Estimated by a model fitted to DFT

Compound	Space group	Case	Theory	Result
zincblende silicon carbide	-	Be$_\text{i}$–Ti$_\text{Si}$ center	ML-predicted HSE	binding energy (positive if they attract) (Fermi level at the conduction band's bottom) 0.6 eV
wurtzite AlN	P63mc	Zr on Al's site next to interstitial Ni	ML-estimated HSE	binding energy (positive if they attract) (Zr_Al(+1) + Ni_i(+1) → Zr_Al–Ni_i(+2)) -0.43 eV
corundum (aluminum oxide)	-	Fe$_\text{Al}$–C$_\text{Al}$ center	ML-HSE	binding energy (positive if they attract) (C_Al(+1) + Fe_Al(-1) → C_Al–Fe_Al(0)) 1.3 eV
baddeleyite-type hafnia	-	Co$_\text{i}$–N$_\text{O}$ center	estimated HSE	binding energy (positive if they attract) (N_O(-1) + Co_i(0) → N_O–Co_i(-1)) 0.25 eV